Rough figures, taken from calculations and perturbed at random.

[approximate r²SCAN (VASP, unrelaxed)] The segregation energy ΔE_seg vs. bulk for substitutional In on Si site 1 of plane 3, with 4 Si nearest neighbors, in sample 11 of an amorphous Ti0.50Si0.50 contact to Si is -0.74 eV.
The conduction band offset (Si0.40625Ge0.59375 relative to Si0.09375Ge0.90625) that approximate HSE06+SOC assigns to SiGe (90.625% Ge)/SiGe (59.375% Ge), strained to Si0.75Ge0.25 (001) is about -0.16 eV.
For Sn migration by the interstitial mechanism in Al2O3 (C2/m, θ-phase, charge 0), the E_mig along [0 1 0] expected from approximate HSE06 hybrid DFT is about 0.16 eV.
For the work of separation of a RuSe2(100)/BaZrO3(100) stack, approximate r²SCAN+rVV10 yields 0.9 J m-2.
What does approximate HSE06 hybrid DFT give for the pair binding energy (neutral pair from neutral constituents, positive means attraction) of the Mg_Cu–Cl_O pair in cuprous oxide (Pn-3m, #224) (remark: Cl_O–Mg_Cu(0) can rearrange into a lower defect; Cl_O–Mg_Cu can rearrange into a lower defect)? about 1.6 eV.
